A fitted model's guesses for known or invented materials (not first-principles results):

Q: What does ML-r2SCAN+rVV10 give for a-Ti-Nb-Si-O (cation ratio Ti:Nb:Si = 80:11:9) (remark: a learned potential made the glass)?
A: The Young's modulus is 110 GPa.

Q: What does ML-r2SCAN+rVV10 give for tetragonal AlRbScY3 in No. 139?
A: The compression modulus is 25 GPa.